Estimated by a model fitted to DFT

## R-3m NaYS2(0001) on I-42m Cu2CdSnS4(001)
ML-r²SCAN+rVV10 results
work of separation per unit area: 0.44 J/m²

## F-43m ScPtSb(110) on P-43m Cu3NbS4(110)
ML-r²SCAN+rVV10 results
work of separation per unit area: 1.19 J/m²

## tetragonal ZnSiAs2(110) on top of cubic ScPtSb(110)
ML-r²SCAN+rVV10 results
work of separation per unit area: 1.41 J/m²

## cubic BaMoO3(111) on top of orthorhombic Cu2SnTe3(121)
ML-r²SCAN+rVV10 results
work of separation per unit area: 1.93 J/m²

## I4/mmm NbPd3(112) on P63/mmc GaSe(0001)
ML-r²SCAN+rVV10 results
remark: this method failed a lab check: work of separation
work of separation per unit area: 0.97 J/m²

## Pt(111) on Mo2N(101)
ML-r²SCAN+rVV10 results
remark: this method has passed no lab check, and failed one on pairs that react
interface separation energy: 3.96 J/m²

## Ibam V6Si5(011) on Pbam Bi2Al4O9(010)
ML-r²SCAN+rVV10 results
remark: this method failed a lab check: work of separation
work of separation per unit area: 1.06 J/m²

## rock-salt NdTe(100) on top of cubic Ti2C(100)
ML-r²SCAN+rVV10 results
work of separation per unit area: 1.64 J/m²

## C15 ScNi2(111) on top of grossite CaAl4O7(110)
ML-r²SCAN+rVV10 results
remark: this method failed a lab check: work of separation
work of separation per unit area: 2.2 J/m²

## Cu3Au(111) on RuO2(110)
ML-r²SCAN+rVV10 results
remark: this method has passed no lab check, and failed one on pairs that react
interface separation energy: 1.7 J/m²

## orthorhombic YSi(001) on top of hexagonal Mg(0001)
ML-r²SCAN+rVV10 results
work of separation per unit area: 1.43 J/m²

## cubic ScB12(111) on top of orthorhombic AlGaN2(010) [wurtzite (10-10)]
ML-r²SCAN+rVV10 results
remark: this method failed a lab check: work of separation
work of separation per unit area: 3 J/m²

## 6H SiC(10-10) on P-3m1 HfS2(0001)
ML-r²SCAN+rVV10 results
work of separation per unit area: 0.64 J/m²

## Fm-3m LaTe(100) on I4/mmm TiGa3(112)
ML-r²SCAN+rVV10 results
work of separation per unit area: 1.34 J/m²

## hexagonal Y5Ge3(0001) on top of cubic LuPd(111)
ML-r²SCAN+rVV10 results
work of separation per unit area: 2.75 J/m²

## Cr(110) on CoSi(110) (FeSi structure)
ML-r²SCAN+rVV10 results
remark: this method has passed no lab check, and failed one on pairs that react
interface separation energy: 3.72 J/m²